Estimates from a network trained on simulations for real and hypothetical materials (not simulated directly):

[ML-r2SCAN meta-GGA] CsGaP2 (space group P21/c, #14): high-frequency dielectric constant = 6.5
[ML-r2SCAN meta-GGA] RaBa3Ga8O16(112) (space group P-4m2, #115): ionisation energy = 5.1 eV